Estimated by a model fitted to DFT

Crystal; Method; W_sep [J m-2]
Ca₄P₂O(001) on a TiPtSn(100) substrate; ML-estimated r2SCAN+rVV10; 1.6